Estimates from a network trained on simulations for possibly hypothetical materials (not simulated directly)

- CaPd4Sb3 (calcium palladium antimonide) (space group P4/mmm): ML-DFT (r2SCAN) bandwidth of hyperbolic dispersion 0.000 eV
- Al7Te2Pt22 (space group P4/mbm): ML-DFT (r2SCAN) bandwidth of hyperbolic dispersion 0.000 eV
- intermetallic ZrMg3Al8 (space group R3m): ML-DFT (r2SCAN) bandwidth of hyperbolic dispersion 0.000 eV
- intermetallic Al2Ga4Sn2Pd5 (space group Immm): ML-DFT (r2SCAN) bandwidth of hyperbolic dispersion 0.000 eV
- intermetallic Ca6Ag5Ga (space group Cmmm): ML-DFT (r2SCAN) bandwidth of hyperbolic dispersion 0.000 eV
- NdRh2Si2 (neodymium rhodium silicide) (space group I4/mmm): ML-DFT (r2SCAN) bandwidth of hyperbolic dispersion 0.000 eV
- KCaZn2F9 (potassium calcium zinc fluoride) (space group P6/mmm): ML-DFT (r2SCAN) bandwidth of hyperbolic dispersion 0.014 eV
- intermetallic Ca6PtAu (space group R-3m): ML-DFT (r2SCAN) bandwidth of hyperbolic dispersion 0.000 eV